Estimated by a model fitted to DFT

ML-estimated r2SCAN+rVV10 run on La(111)/CaO(110) interface (remark: this method failed a lab check: a work of adhesion's change between two substrates) finished: work of separation = 1.68 J/m²